Estimated by a model fitted to DFT

Task: estimate the surrogate r2SCAN+rVV10 result for Si<sub>2</sub>N<sub>2</sub>O(100) (Cmc2<sub>1</sub>) covered by MnAs(10-10) (P6<sub>3</sub>/mmc) (remark: this method failed a lab check: work of separation).
Answer: W<sub>sep</sub> 1.9 J m-2

Q: What does surrogate r2SCAN+rVV10 give for NbRuSb(100) (F-43m) covered by TaN(100) (Fm-3m) (remark: this method failed a lab check: work of separation)?
A: The W<sub>sep</sub> is 2.4 J m-2.

Task: estimate the surrogate r2SCAN+rVV10 result for AgScO<sub>2</sub>(01-12) (R-3m) covered by CaS(100) (Fm-3m).
Answer: W<sub>sep</sub> 0.7 J m-2

Task: estimate the surrogate r2SCAN+rVV10 result for NiAl(110) on TaN-ended Ta2N(−12−11) (ε-Fe2N structure) (remark: this method has passed no lab check, and failed one on pairs that react).
Answer: W<sub>sep</sub> 3.4 J m-2

Task: estimate the surrogate r2SCAN+rVV10 result for Mn<sub>5</sub>Ge<sub>3</sub>(10-10) (P6<sub>3</sub>/mcm) covered by TiSi(110) (Pnma).
Answer: W<sub>sep</sub> 2.6 J m-2

Task: estimate the surrogate r2SCAN+rVV10 result for Pm-3m LaZn(100) on I4/mcm Mo2B(001).
Answer: W<sub>sep</sub> 3.8 J m-2

Q: What does surrogate r2SCAN+rVV10 give for Im-3m V(100) on P6/mmm YGa2(10-11)?
A: The W<sub>sep</sub> is 3 J m-2.

Q: What does surrogate r2SCAN+rVV10 give for CsPbCl<sub>3</sub>(100) (Pm-3m) covered by CuAlO<sub>2</sub>(10-10) (P6<sub>3</sub>/mmc)?
A: The W<sub>sep</sub> is 0.5 J m-2.

Q: What does surrogate r2SCAN+rVV10 give for P6222 TaGe2(10-11) on P-6m2 WC(10-10)?
A: The W<sub>sep</sub> is 2.9 J m-2.

Task: estimate the surrogate r2SCAN+rVV10 result for ZrTe(11-20) (P-6m2) covered by NbAs(101) (I4<sub>1</sub>md).
Answer: W<sub>sep</sub> 1.8 J m-2

Q: What does surrogate r2SCAN+rVV10 give for Pnma LaScO3(001) on Fm-3m BaO(100)?
A: The W<sub>sep</sub> is 0.7 J m-2.

Task: estimate the surrogate r2SCAN+rVV10 result for P63/mmc Ti2InN(0001) on F-43m AlAs(110) (remark: this method failed a lab check: work of separation).
Answer: W<sub>sep</sub> 2.8 J m-2

Task: estimate the surrogate r2SCAN+rVV10 result for Bi<sub>2</sub>GeTe<sub>4</sub>(0001) (R-3m) covered by W(110) (Im-3m) (remark: this method failed a lab check: work of separation).
Answer: W<sub>sep</sub> 1.9 J m-2

Task: estimate the surrogate r2SCAN+rVV10 result for Fm-3m Pb(111) on P63/mmc Re(10-10).
Answer: W<sub>sep</sub> 2.5 J m-2

Task: estimate the surrogate r2SCAN+rVV10 result for LaMg<sub>2</sub>(100) (Fd-3m) covered by TaN(10-10) (P-6m2).
Answer: W<sub>sep</sub> 2.2 J m-2

Q: What does surrogate r2SCAN+rVV10 give for Pm-3m VRh3(100) on Pnma PtSi(100)?
A: The W<sub>sep</sub> is 4.2 J m-2.